Provenance: each value below was estimated by a machine-learned model emulating the named method, and none was calculated or measured. Some random noise has been added.

The short answer is that the ML-predicted r2SCAN segregation energy (minimum dopant energy over interface sites minus its energy within the semiconductor) for an interstitial Ag atom at the buried interface of Nb3Rh (relaxed from COD 1538197)-covered SiGe(110) (remark: an idealized interface) is -2.7 eV.
System: a single Sc interstitial immediately neighbouring one H atom in place of a host Si atom in silicon; functional: ML-predicted HSE06; neutral complex binding energy: 3.0 eV.
In this work, the neutral-pair binding energy (positive when the pair is more stable than its separate neutral parts) for a pair of adjacent defects in Cu2O (Pn-3m) comprising Te substituting for O and an extra Pd atom between lattice sites at the ML-predicted HSE06 level is about 1.09 eV.
The entry for the Nb_i defect at the buried interface of CaGe-covered Si(001) (remark: an idealized interface) records the ML-predicted r2SCAN interfacial segregation energy as -0.6 eV.
ML-predicted HSE06 neutral-pair binding energy (positive when the pair is more stable than its separate neutral parts) for the nearest-neighbour configuration of Bi occupying one Ge site and the N_i defect in SiGe: 1.0 eV.
Within ML-predicted HSE06, the neutral-pair binding energy (positive when the pair is more stable than its separate neutral parts) for a single As atom replacing Ge adjacent to substitutional As on the Ge site in Ge (Fd-3m) comes to 0.2 eV.
Density functional theory with ML-predicted HSE06 puts the stepwise interstitial binding energy for Ge (Fd-3m) containing an extra Cu atom between lattice sites attached to a vacancy decorated with two B on adjacent substitutional sites (remark: all defects neutral) at 3.0 eV.
In ML-predicted HSE06, the pair binding energy (neutral charge states, negative if unbound) associated with In0.5Ga0.5As, with In and Ga in alternate (001) planes (the real alloy is mostly random) with a single As vacancy sitting right next to Pt at an interstitial site is about 2.71 eV.
Checked the ML-predicted HSE06 neutral binding energy (referenced to the two isolated neutral defects, positive if pairing is favoured) for wurtzite BeO with a single Ca atom replacing Be sitting right next to the Sb-on-O substitution and got about -1.3 eV.
Entry for an interstitial H atom at the interface that Ge(111) forms with PdGe (remark: an idealized interface): ML-predicted r2SCAN best-site segregation energy (interface minus semiconductor interior) = about -1.91 eV.
ML-predicted HSE06 complex binding energy (sum of the two neutral formation energies minus that of the neutral pair) for As substituting for O with the Zn_Hf substitutional defect as its nearest neighbour in hafnon, HfSiO4: about 4.4 eV.
The ML-predicted r2SCAN+rVV10 data give the relaxed adhesion energy (work per area to split the interface, minimized over which surface keeps the impurity) for Pd(111) bonded to delafossite-type PdCoO2(01-12) with 11.6 atoms of H per square nanometre in between (remark: this method has passed no lab check, and failed one on pairs that react) as about 1.4 J/m².
As for W(110) bonded to polar orthorhombic hafnia-type HfO2(210) with a sheet density of 6.1e14 Si atoms per cm² in between (remark: this method failed a lab check: a work of adhesion's change between two substrates), the work of separation with ML-predicted r2SCAN+rVV10 comes out at 1.54 J/m².
Entry for the Al(111)-on-Li2O(111) (antifluorite structure) interface carrying F at 9.5 atoms per nm² (remark: this method failed a lab check: a work of adhesion's change between two substrates): ML-predicted r2SCAN+rVV10 relaxed separation energy per unit area = about 0.4 J/m2.
The relaxed work of separation for an overlayer of Fe(110) on Sc2O3(110) (bixbyite structure) with a sheet density of 7.3e14 C atoms per cm² at the buried interface (remark: not checked against measurements), according to ML-predicted r2SCAN, is 1.1 J/m².
ML-predicted r2SCAN predicts the relaxed separation work (lower of the values for leaving the impurity on the film or on the substrate) for RuAl(110) deposited over Cl impurities at 1.3e15 cm⁻² on Re-ended ReB2(0001) (rhenium diboride structure) (remark: not checked against measurements) to be 1.5 J/m².
Based on ML-predicted HSE06, the binding energy (separated minus paired, all defects neutral) for O occupying one Si site and interstitial Mo in adjacent positions in the Si (Fd-3m) lattice is estimated at 2.2 eV.
For the total cluster binding energy of the Mg2N2V complex in silicon (remark: all defects neutral), ML-predicted HSE06 yields 6.7 eV.
